Rough figures, taken from calculations and perturbed at random.

For reference, the approximate DFT-r2SCAN energy difference ΔE (In site in the 2nd In0.25Ga0.75N atomic plane minus main interfacial site) for Sc substituting for Ga or In at the In0.25Ga0.75N/GaN(0001) interface (2.85×10¹⁴ cm⁻²) (remark: a nearly equal site gives another shift) is about 0.0 eV.
What does approximate r2SCAN (VASP, relaxed) give for the change in electron Schottky barrier height of a-Ti0.33Si0.67/Si (contact sample 2, dopant: Se_Si, plane 1, site 2, NN: 4 Si)? about -0.2 eV.
The approximate DFT-r2SCAN value of the segregation energy at the most favourable site for Li-doped W at 700 K is -1.16 eV.
This section concerns I-42m Cu2CdGeTe4(110) on P-3m1 Hf2N2S(01-11), whose conduction band offset of Cu2CdGeTe4 with respect to Hf2N2S in approximate r2SCAN+rVV10 with HSE06 band edges is about -0.2 eV.
Going by approximate DFT-r2SCAN, the upper bound on the 3D migration barrier for interstitial antimony diffusion in SnO2 (P42/mnm, rutile, triply positive) should be about 1.9 eV.
